Estimated by a model fitted to DFT

| Compound | Method | Remark | Work of separation [J/m^2] |
|---|---|---|---|
| BaNbO3(110) deposited on V2AlC(0001) | ML-predicted r2SCAN+rVV10 | - | 2.43 |
| ScSi(010) deposited on monoclinic Al2O3(100) | ML-predicted r2SCAN+rVV10 | this method failed a lab check: work of separation | 0.7 |
| RuAl(100) deposited on Ta2C(10-10) | ML-predicted r2SCAN+rVV10 | - | 7.09 |
| ZrTe2(0001) deposited on La2GeI2(0001) | ML-predicted r2SCAN+rVV10 | this method failed a lab check: work of separation | 0.2 |
| NbAu2(11-20) deposited on FePd(001) | ML-predicted r2SCAN+rVV10 | - | 4.12 |
| Nb3B4(101) deposited on hexagonal CdSe(10-10) | ML-predicted r2SCAN+rVV10 | this method failed a lab check: work of separation | 1.78 |
| FeSe2(101) deposited on CuInS2(101) | ML-predicted r2SCAN+rVV10 | - | 0.58 |
| Ho(0001) deposited on V(111) | ML-predicted r2SCAN+rVV10 | - | 3.4 |
| NdSe2(100) deposited on Li2O(111) | ML-predicted r2SCAN+rVV10 | - | 0.41 |
| VRh3(111) deposited on Sr2Si(100) | ML-predicted r2SCAN+rVV10 | this method failed a lab check: work of separation | 1.46 |
| MgPd(100) deposited on monoclinic Al2O3(100) | ML-predicted r2SCAN+rVV10 | this method failed a lab check: work of separation | 0.8 |
| P42/mnm Bi2MgO6(100) on P42/mcm AgTaF6(001) | ML-predicted r2SCAN+rVV10 | - | 0.73 |